Surrogate-model predictions

ML-estimated r2SCAN+rVV10 gives FeNi(101) (P4/mmm) deposited on PdP2O6(210) (Pmna) (remark: this method failed a lab check: work of separation) a work of separation of 1.8 J/m².